Estimates, from a fitted model

# ML-estimated band gap [electron volts]; ML-estimated average atomic volume [Å³]
Li2O7S2 | 8.2 11.92
Cs3Li2.97Rb0.03In2F12 | 7.4 16.76
Sr0.8Ca1.2ScSbO6 | 3.8 12.56
Se0.94S0.06 | 1.9 27.5
HfNd2Se2Te5W | 0.23 27.9
SnCl1.8Br0.2 | 3.7 27.3
Cu0.6Ni0.4O | 1.5 9.67
Gd2CdSe4 | 1.9 28.2
CsPbBr1.9Cl1.1 | 2.5 37.4
Ba0.3Sr1.7ZnMoO6 (I4/m) | 2.7 12.70
CsO4PSr | 7.2 16.22
AlSe0.97S0.03 | 2.4 23.8
EuOF0.2I0.8 | 2.0 22.2
Na0.5K0.5NbS2O7 | 3.4 14.50
KLaSiS4 | 3.9 25.5
Y0.02Sc0.98PS4 | 2.5 22.5